1. (Mn$_{8}$H$_{14}$S$_{2}$)Cl$_{2}$ [P$\bar{1}$]: ML-r2SCAN+rVV10 mean electron mass 4.3 electron masses
2. AgLiCeGaTe$_{4}$ [I$\bar{4}$]: ML-r2SCAN+rVV10 mean electron mass 5.5 electron masses
3. KScPt2O6 [C2/c]: ML-r2SCAN mean electron mass 3.0 electron masses
4. KAl2Br7 [P21/c]: ML-r2SCAN+rVV10 mean electron mass 0.40 electron masses
5. ordered CdSe$_{0.5}$S$_{0.5}$ [Cmcm]: ML-r2SCAN+rVV10 mean electron mass 0.136 electron masses
6. CsAc(CrO$_{4}$)$_{2}$ [P2$_{1}$/m]: ML-r2SCAN mean electron mass 7.8 electron masses
7. C$_{10}$H$_{4}$O$_{4}$Pb [P$\bar{1}$]: ML-r2SCAN+rVV10 mean electron mass 3.8 electron masses
8. Ba$_{3}$Sn$_{2}$S$_{7}$ [P2$_{1}$/c]: ML-r2SCAN+rVV10 mean electron mass 0.87 electron masses
9. SrScAgS3 [C2/m]: ML-r2SCAN mean electron mass 0.52 electron masses
10. La$_{2}$ThO$_{5}$ [R$\bar{3}$m]: ML-r2SCAN mean electron mass 1.26 electron masses
11. MnInReO7 [P-3]: ML-r2SCAN+U mean electron mass 3.8 electron masses
12. K$_{2}$HfO$_{3}$ [Cmcm]: ML-r2SCAN mean electron mass 0.53 electron masses
13. K10Ti2As8Pb2O31 [I-4]: ML-r2SCAN mean electron mass 9.5 electron masses
14. Sr$_{4}$Ca$_{9}$Cd$_{4}$O$_{17}$ [P4/mmm]: ML-r2SCAN mean electron mass 0.40 electron masses
15. Ca7SeCl12 [R-3]: ML-r2SCAN+rVV10 mean electron mass 1.10 electron masses
16. LiZnTaO$_{4}$ [Imma]: ML-r2SCAN mean electron mass 0.77 electron masses